* a-Ga7Ge3Te70Se20 (at.%): ML-hybrid DFT (HSE06) (remark: a learned potential made the glass) predicted electronic gap not counting tail states 1.28 eV
* cubic ZnSe(100) on top of cubic Sc4C3(100): ML-r²SCAN+rVV10 with HSE06 band edges ΔE_v (film relative to the substrate) -1.38 eV